Rough figures, taken from calculations and perturbed at random

4H-SiC, silicon vacancy next to oxygen substituting for carbon; approximate HSE06; (0/-) thermodynamic transition level above the valence band edge: 2.05 eV
InGaZnO4 in P2/m, monoclinic, interstitial hydrogen next to a gallium-on-zinc antisite defect, compositionally ordered alloy; approximate HSE06 (remark: at or just beyond a band edge in HSE06); (2+/0) thermodynamic transition level above the valence band edge: 2.44 eV